Estimates for ideal, clean interfaces

Compound  Functional  Remark  Result
Mo3Si(111) on a Hf(0001) substrate  estimated r²SCAN+rVV10  -  work of separation (WoS) 4.47 J/m^2
Fd-3m HfMo2(100) on P63/mmc Ti2GaC(0001)  estimated r²SCAN+rVV10  -  work of separation (WoS) 4.26 J/m^2
SnO2-terminated BaSnO3(001)–W(110) interface  estimated r²SCAN+rVV10  this method failed a lab check: a work of adhesion's change between two substrates  interfacial cleavage energy 2.64 J/m^2
Pm-3m MgPd(111) on Pm-3m TiRu(100)  estimated r²SCAN+rVV10  -  work of separation (WoS) 3.59 J/m^2
orthorhombic SrZrO3(101) on a NdOBr(001) substrate  estimated r²SCAN+rVV10  -  work of separation (WoS) 0.45 J/m^2
Bi2Ir2O7(100) on a CdO(100) substrate  estimated r²SCAN+rVV10  this method failed a lab check: work of separation  work of separation (WoS) 0.97 J/m^2
CoSn2(101) on a Ti4O5(101) substrate  estimated r²SCAN+rVV10  -  work of separation (WoS) 2.58 J/m^2
Nb3B2(100) on a LiGa(110) substrate  estimated r²SCAN+rVV10  -  work of separation (WoS) 2.57 J/m^2
TiN(100) on a BaAgP(0001) substrate  estimated r²SCAN+rVV10  this method failed a lab check: work of separation  work of separation (WoS) 0.44 J/m^2
ThRh3(111) on a LaNi2(111) substrate  estimated r²SCAN+rVV10  -  work of separation (WoS) 3.06 J/m^2
Ta2AlC(0001) on a TlBiTe2(0001) substrate  estimated r²SCAN+rVV10  this method failed a lab check: work of separation  work of separation (WoS) 1.15 J/m^2
Cr(110) on a hexagonal NbN(10-10) substrate  estimated r²SCAN+rVV10  -  work of separation (WoS) 4.32 J/m^2
TaB2(0001) on a Mo(110) substrate  estimated r²SCAN+rVV10  -  work of separation (WoS) 5.73 J/m^2
Na(111) on a PrMg2(111) substrate  estimated r²SCAN+rVV10  -  work of separation (WoS) 0.93 J/m^2
Bi(01-12) on an AgTaF6(110) substrate  estimated r²SCAN+rVV10  this method failed a lab check: work of separation  work of separation (WoS) 0.31 J/m^2
B-terminated ScB2(0001)–NiAl(110) interface  estimated r²SCAN+rVV10  this method has passed no lab check, and failed one on pairs that react  interfacial cleavage energy 4.06 J/m^2
Al(111) on a KMgH3(100) substrate  estimated r²SCAN+rVV10  this method failed a lab check: work of separation  work of separation (WoS) 0.44 J/m^2
TaMoN(001) on a Zr9S2(001) substrate  estimated r²SCAN+rVV10  -  work of separation (WoS) 2.96 J/m^2
SrHfO3(001)–NiAl(110) interface  estimated r²SCAN+rVV10  this method failed a lab check: a work of adhesion's change between two substrates  interfacial cleavage energy 1.45 J/m^2
TaN(11-20) (P-6m2) on a ScAl3N4(010) [wurtzite (11-20)] substrate  estimated r²SCAN+rVV10  this method failed a lab check: work of separation  work of separation (WoS) 2.6 J/m^2
NbAu2(10-10) on a SnNb2O6(100) substrate  estimated r²SCAN+rVV10  this method failed a lab check: work of separation  work of separation (WoS) 2.65 J/m^2
RuAl(110) on a cubic GeTe(110) substrate  estimated r²SCAN+rVV10  this method failed a lab check: work of separation  work of separation (WoS) 2.81 J/m^2
TiAl3(001) on a TaS2(0001) substrate  estimated r²SCAN+rVV10  -  work of separation (WoS) 2.09 J/m^2
K(110) on YSi(111) (CrB structure)  estimated r²SCAN+rVV10  this method has passed no lab check, and failed one on pairs that react  interfacial cleavage energy 0.62 J/m^2
Pt(100) on a PtCoO2(01-12) substrate  estimated r²SCAN+rVV10  -  work of separation (WoS) 2.58 J/m^2
V3Si(111) on a Nb2AlC(0001) substrate  estimated r²SCAN+rVV10  -  work of separation (WoS) 4.38 J/m^2
Al(100) on a PaN(100) substrate  estimated r²SCAN+rVV10  -  work of separation (WoS) 1.96 J/m^2
Im-3m Cr(110) on I-42d CuPN2(110)  estimated r²SCAN+rVV10  this method failed a lab check: work of separation  work of separation (WoS) 3.62 J/m^2
TbZn(110) on a Ca4As2O(001) substrate  estimated r²SCAN+rVV10  this method failed a lab check: work of separation  work of separation (WoS) 1.15 J/m^2
Bi3Se4(0001) on a MgBe2N2(0001) substrate  estimated r²SCAN+rVV10  this method failed a lab check: work of separation  work of separation (WoS) 0.29 J/m^2
Tl(0001) on a CoSi(111) substrate  estimated r²SCAN+rVV10  -  work of separation (WoS) 2.03 J/m^2
R-3m RbTmO2(10-14) on P63/mmc WS2(0001)  estimated r²SCAN+rVV10  -  work of separation (WoS) 0.42 J/m^2